Values estimated by a neural network for real and hypothetical materials (not calculations)

We ran ML-hybrid DFT (HSE06) on the (11-20) facet of CdBe4Te5 (space group P3m1) (from the bulk band edges) and found that its ionization potential is 5.14 eV. We ran ML-r²SCAN+rVV10 on LaScTe3 (space group Pnma) (remark: without LO-TO splitting) and found that its maximum zone-center phonon frequency (no LO-TO splitting) is 238 cm-1. When the (10-1) facet of Al8SiO14 (space group Cm) is calculated with ML-DFT (r2SCAN), the surface energy per unit area is 1.39 J/m2. We ran ML-DFT (r2SCAN) on the (021) surface of CaMgCuAl (space group C2/m) and found that its surface energy per unit area is 0.88 J/m2.